Machine-learning estimates, not calculations

wurtzite AlN [P63mc], Fe on Al's site next to Se on N's site by ML-predicted HSE (remark: shallow levels aren't counted) → (+1/+2) charge transition level above the VBM 0.15 eV
α-Al2O3 [R-3c], Be on Al's site next to Nb on Al's site by ML-HSE (remark: shallow levels aren't counted) → (-2/-1) charge transition level above the VBM 7.52 eV
zircon (ZrSiO4), hafnium-for-zirconium substitution complexed with a strontium-for-silicon substitution by ML-estimated HSE (remark: shallow levels aren't counted) → (0/+1) charge transition level above the VBM 1 eV
alpha-quartz SiO2 [P3_221], lutetium-for-silicon substitution complexed with fluorine in an interstitial position by ML-predicted HSE (remark: shallow levels aren't counted) → (0/+1) charge transition level above the VBM 0.65 eV